Approximate values from a learned model:

- amorphous As11Ge3Se69S17: ML-r2SCAN+D3 (remark: a learned potential made the glass) energy of formation 0.04 eV/atom
- CuZn(110) on Ta2C(0001) (anti-CdI2 structure): ML-r2SCAN+rVV10 (remark: this method failed a lab check) work of separation 4.19 J/m^2
- C12H14MoO3Si (P-1): ML-r2SCAN electronic part of the relative permittivity (εel) 2.98
- Rh solute in Ru at 850 K: ML-r2SCAN Gibbs free energy of grain boundary segregation -0.18 eV
- NaPb2GaO6 (Pmc2_1): ML-r2SCAN estimated band gap 0.60 eV
- Ge3N4 (P31c), Se on N's site: ML-r2SCAN with HSE06 band edges (remark: further charges may be stable) E(0/+) - E_VBM 3.06 eV
- Pt(001)/ZrSi(210) (FeB type) interface: ML-r2SCAN+rVV10 (remark: this method failed a lab check) work of separation 4.85 J/m^2
- KBa4AuTe4 (I4/mmm), neutral Te vacancy, Te-rich: ML-r2SCAN defect formation energy 4.23 eV